Values estimated by a neural network for possibly hypothetical materials (not calculations)

We ran ML-DFT-r2SCAN on HfSbTi [#129] and found that its stiffness matrix element C33 is 239 GPa.
We ran ML-DFT-r2SCAN on LaBiRu2O7 [Imma] and found that its stiffness matrix element C33 is 296 GPa.